Neural-network predictions for known or invented materials.

Compound & Space group & Theory & Surface energy [J/m²] \\
\hline
(112̄0)-oriented Sr₆Li₃Ac₃Si surface & P6/mmm, #191 & ML-GGA-PBEsol & 0.47 \\